Output of a DFT surrogate for real and hypothetical materials:

Nb$_{2}$Se deposited on 3C-SiC(001); ML-r2SCAN; interface energy 1.60 J/m²
triclinic Fe$_{4}$Al$_{11}$ (P$\bar{1}$); ML-r2SCAN; plasma frequency 1.79 eV